Properties predicted by machine learning for materials that may not exist (not calculations)

ML-r²SCAN+rVV10 run on yttrium(0001)/Sr-ended strontium molybdate(IV) (001) interface (remark: this method failed a lab check) finished: work of adhesion (at most twice the metal's surface energy) = 1.6 J/m²
ML-r²SCAN+rVV10 run on Ni(111) on LaOBr(001) (matlockite structure) (remark: this method failed a lab check) finished: work of adhesion (at most twice the metal's surface energy) = 0.6 J/m²
ML-r²SCAN+rVV10 run on nickel(111)/lanthanum gallate (010) interface (remark: this method failed a lab check) finished: work of adhesion (at most twice the metal's surface energy) = 2.3 J/m²
ML-r²SCAN+rVV10 run on rhenium(0001)/rutile-type silica(110) interface (remark: this method failed a lab check) finished: work of adhesion (at most twice the metal's surface energy) = 1.3 J/m²
ML-r²SCAN+rVV10 run on iridium(111)/β-silicon nitride-type silicon nitride (10−10) interface (remark: this method failed a lab check) finished: work of adhesion (at most twice the metal's surface energy) = 2.4 J/m²
ML-r²SCAN+rVV10 run on beryllium(0001)/aluminum fluoride (01−12) interface (remark: this method failed a lab check) finished: work of adhesion (at most twice the metal's surface energy) = 0.31 J/m²
ML-r²SCAN+rVV10 run on ruthenium(0001)/tungsten monoboride (110) interface (remark: this method failed a lab check) finished: work of adhesion (at most twice the metal's surface energy) = 4.7 J/m²
ML-r²SCAN+rVV10 run on zirconium(0001)/zirconium carbide (001) interface (remark: this method failed a lab check) finished: work of adhesion (at most twice the metal's surface energy) = 3.2 J/m²